rhombohedral Pb4AlSb3O13 (R3m, #160) (calculated at 300 K) was studied in ML-r2SCAN meta-GGA, where its phonon thermal conductivity of the isotopically pure crystal equals 1.34 W/(m·K).